# Approximate values from a learned model for possibly hypothetical materials

- monoclinic Rb2VO3 (space group C2/m): ML-HSE06 estimated energy band gap 3.1 eV
- triclinic RbSmCoH7 (space group P-1): ML-r2SCAN enthalpy of formation -0.4 eV/atom
- ZnTe0.125Se0.875/GaP0.0625As0.9375 interface on GaAs(001): ML-HSE06 with spin–orbit coupling (remark: this method failed a lab check) barrier height for electrons going from ZnSe0.875Te0.125 to GaAs0.9375P0.0625 -0.1 eV
- MgTe2O5(010)/Cu2CdSiSe4(010) interface: ML-r2SCAN+rVV10 with HSE06 band edges barrier height for holes going from MgTe2O5 to Cu2CdSiSe4 -1.1 eV
- HfMnBe3NiO9 (space group Imm2): ML-r2SCAN+U (remark: without LO-TO splitting) maximum zone-center phonon frequency (no LO-TO splitting) 914 1/cm
- rhombohedral Y3InSe6 (space group R3): ML-HSE06 with spin-orbit coupling where it matters, averaged at 300 K, over all directions avg. mh* at the HSE06 level 0.9 m_0
- monoclinic PCr3O6 (space group Cc): ML-r2SCAN+U+rVV10 K0 139 GPa
- GeSiSe3 (space group C2/m), F on Se's site: ML-r2SCAN with HSE06 band edges (remark: further charges may be stable) (0/1+) level relative to the valence band maximum 0.7 eV